Neural-network predictions (not calculations).

ML-r2SCAN meta-GGA run on alpha-Ir2CeSi2 finished: highest plasma frequency = 3.27 eV
ML-r2SCAN meta-GGA run on Ca5Ti9Nb6N12O8 in P63/mmc finished: highest plasma frequency = 2.59 eV